Properties predicted by machine learning (not first-principles results).

With ML-r²SCAN with HSE06 band edges, we obtain for ScCo deposited on Ge (110) (remark: this method failed a lab check) an electron barrier of 0.39 eV. With ML-r2SCAN meta-GGA, we obtain for Nd7WO4Se8 [Pbam] (remark: 4f levels left out) an estimated band gap of 0.88 eV. Calculations on SrHoPt4(111) [F-43m] with ML-r2SCAN meta-GGA yield a surface energy of 1.32 J/m². With ML-r²SCAN+rVV10, we obtain for the GaAs (110)/ZrS (001) interface (remark: this method failed a lab check) a work of separation of 0.59 J/m². With ML-r²SCAN+rVV10 with HSE06 band edges, we obtain for the As (01-12)/single-layer α-In2Se3 (tetrahedral In down) contact (remark: this method failed a lab check) an electron barrier of 0.53 eV. With ML-r2SCAN meta-GGA, we obtain for TbCuSiNiGe [P63mc] (remark: 4f levels left out) an estimated band gap of 0.00 eV. With ML-HSE06 hybrid DFT, we obtain for Y3Zn6SbTeSe7 [Cmcm] an estimated band gap of 1.05 eV. Calculations on Ti2CrAl5 [C2/m] with ML-r2SCAN meta-GGA yield a formation energy of -0.33 eV per atom.